Rough figures, taken from calculations and perturbed at random.

With exchange and correlation described by approximate r²SCAN+rVV10 with HSE06 band edges, the hole barrier for Pm-3m HoRh(100) on Cmc21 Bi2SiO5(100) (remark: this method failed a lab check: a barrier's change between two metals on one substrate; 4f levels left out) is about 2.2 eV.
If approximate r²SCAN with HSE06 band edges is used for the interface between VNi2Ga and Si(001) (remark: this method failed its lab check), the resulting hole barrier is 0.3 eV.
Using approximate r²SCAN with HSE06 band edges, we find that the hole barrier for ZnSi on amorphous HfO2 (remark: a learned potential made the glass; doubtful) is about 4.22 eV.
Next is the interface between Zr2Ni and GaN(10-10) (remark: this method failed its lab check), where approximate r²SCAN with HSE06 band edges puts the hole barrier at 2.24 eV.
For the hole barrier for amorphous Zr0.9Al0.1O1.95 on GaN (remark: a learned potential made the glass), the approximate r²SCAN with hybrid band edges value is about 1.06 eV.
The predicted hole barrier for Fm-3m PaN(111) on P-6m2 InSe(0001) (remark: this method failed a lab check: a barrier's change between two metals on one substrate), using approximate r²SCAN+rVV10 with HSE06 band edges, is 0.47 eV.
In the case of P42/n Zr3Si(100) on Pnma Sb2S3(100) (remark: this method failed a lab check: a barrier's change between two metals on one substrate), the hole barrier from approximate r²SCAN+rVV10 with HSE06 band edges is 1.08 eV.
For I4/mmm MoSi2(001) on R-3m AgScO2(01-12) (remark: this method failed a lab check: a barrier's change between two metals on one substrate), approximate r²SCAN+rVV10 with HSE06 band edges gives the hole barrier as 3.10 eV.
Approximate r²SCAN with HSE06 band edges puts the hole barrier for the interface between LuB2 and 4H-SiC(000-1) (remark: this method failed its lab check) at about 2.06 eV.
Result for Pmmn Cu3Al(001) on P4mm BaTiO3(100) (remark: this method failed a lab check: a barrier's change between two metals on one substrate), approximate r²SCAN+rVV10 with HSE06 band edges level, hole barrier: 3.07 eV.
